However they are worded, all statements below give machine-learned estimates of the named method's results, not calculations or measurements. Some random noise has been added.

For NiAl(110) in contact with C40-type VSi2(11-21) across an interface containing Mn at a dose of 4.8e14 cm^-2 (remark: not checked against measurements), surrogate r2SCAN gives the film-substrate work of separation (including relaxation, with the impurity remaining on the surface where it is more stable) as about 2.7 J/m².
Evaluating the binding energy (energy released when two neutral defects form a neutral pair) for a defect pair in SiGe, ordered as zinc blende (the real alloy is random) with one Sb atom in place of a host Ge atom next to one C atom in an interstitial position with surrogate HSE06 gives 0.9 eV.
If you need the binding energy (drop in energy from two distant neutral defects to one neutral pair) for the W_Ga substitutional defect with Ca on the Ga sublattice as its nearest neighbour in In0.5Ga0.5As, with In and Ga in alternate (001) planes (the real alloy is mostly random), surrogate HSE06 gives 0.6 eV.
The surrogate HSE06 prediction for the association energy (energy released on pairing, with all species neutral) of the first-neighbour pair formed by C on the Se sublattice and an extra O atom on the monolayer in monolayer MoSe2 is 2.81 eV.
For a pair of adjacent defects in SiGe, ordered as zinc blende (the real alloy is random) comprising Sn substituting for Si and Cd on the Ge sublattice, we find the surrogate HSE06 defect-pair binding energy (all species neutral, positive for attraction) to be about 0.5 eV.
In the case of one Ti atom in an interstitial position at the plane of contact between amorphous Lu0.8Nb0.2O1.7 and Ge(001) (remark: an idealized interface; a learned potential made the glass), the best-site segregation energy from surrogate r2SCAN is about -3.1 eV.
Surrogate HSE06 puts the complex binding energy (sum of the two neutral formation energies minus that of the neutral pair) for substitutional Zr on the Si site with vanadium at a site normally held by Si as its nearest neighbour in hafnon, HfSiO4 at 0.4 eV.
Surrogate r2SCAN+rVV10 predicts the impurity-modified work of separation for VN(001) (rock salt structure) covered first with 3.3 atoms of Al per square nanometre and then with Ir(111) (remark: this method has passed no lab check, and failed one on pairs that react) to be about 2.06 J/m2.
Within the surrogate r2SCAN approximation, the minimum segregation energy (interface minus semiconductor interior, at the most favourable site) for the Sb_Si substitutional defect at the interface of YGe on Si(111) (remark: an idealized interface) takes the value -0.94 eV.
With surrogate r2SCAN, the relaxed work of adhesion for Al2O3(11-20) (corundum structure) covered first with S at an areal density of 7.5 nm^-2 and then with Cu(111) (remark: not checked against measurements) is 0.12 J/m2.
With surrogate r2SCAN+rVV10, the relaxed work of separation (impurity left on the energetically preferred surface) for a layer of NiAl(110) on a substrate of B-ended ZrB2(0001) (aluminium diboride structure) with 0.38 ML of S sandwiched between them (remark: this method has passed no lab check, and failed one on pairs that react) is about 0.78 J/m².
For the nearest-neighbour configuration of a single Co adatom and a single Ti adatom in monolayer MoSe2, the neutral-state binding energy at the surrogate HSE06 level of theory is 2.0 eV.
For a system consisting of TiO2-ended SrTiO3(001) (cubic perovskite structure) coated with Au(111), with 0.17 ML of N at the boundary (remark: not checked against measurements), the surrogate r2SCAN interfacial work of separation (both surfaces relaxed, impurity retained by the one that binds it more strongly) is 0.4 J/m2.
For the binding energy (energy released when two neutral defects form a neutral pair) of As on the O sublattice and a single B atom replacing Al on neighbouring sites in Al2O3 (C2/m), surrogate HSE06 yields 0.1 eV.
As for the Rh/Si(111) interface with one Ni atom in an interstitial position (remark: an idealized interface), the best-site segregation energy (interface minus semiconductor interior) with surrogate r2SCAN comes out at -2.1 eV.
The association energy (energy released on pairing, with all species neutral) for germanium with the Ge monovacancy sitting right next to interstitial Cl, according to surrogate HSE06, is about 2.4 eV.
